Estimates, from a fitted model

For each compound: ML-estimated out-of-plane lattice constant [ångströms]; ML-estimated volume per atom [Å^3]
Ba5Yb7.3Tm0.7Zn4O21 (I4/m) is 7.22 13.9
Rb6CoTe4 (P63mc) is 9.49 42
RbPtSb (P63/mmc) is 8.50 31
ordered Si0.625Ge0.375 (I4/mcm) is 8.71 21
CoH7Se3NO6 (P63) is 10.84 11.3
BaF5 (P6/mmm) is 5.38 15.8
Mn2As0.75P0.25 (P-62m) is 4.503 14.2
TbGe2Pt2 (I4/mmm) is 10.22 18.1